Approximate values from a learned model for real and hypothetical materials (not simulated directly)

With ML-r²SCAN, we obtain for tetragonal BaSrMnPt₆N [P4/mbm] a smallest intraband plasma frequency of 2.21 eV.

With ML-r²SCAN, we obtain for monoclinic Sr₃Hf₂SiAs₆ [C2/m] a smallest intraband plasma frequency of 1.37 eV.

Calculations on rhombohedral Ti₃NbIr₈ [R3m] with ML-r²SCAN yield a smallest intraband plasma frequency of 2.70 eV.

Calculations on orthorhombic ScCu₅Mg₇ [Imm2] with ML-r²SCAN yield a smallest intraband plasma frequency of 4.01 eV.

Calculations on hexagonal Pr₃Sc₂Sn₃ [P6₃/mcm] with ML-r²SCAN yield a smallest intraband plasma frequency of 1.47 eV.

With ML-r²SCAN, we obtain for tetragonal TiNbGe [I4/mmm] a smallest intraband plasma frequency of 3.09 eV.

Calculations on monoclinic Y₄Sc₃Rh₂ [P2/m] with ML-r²SCAN yield a smallest intraband plasma frequency of 1.53 eV.

Calculations on TiRh2 [Pnma] with ML-r²SCAN yield a smallest intraband plasma frequency of 2.28 eV.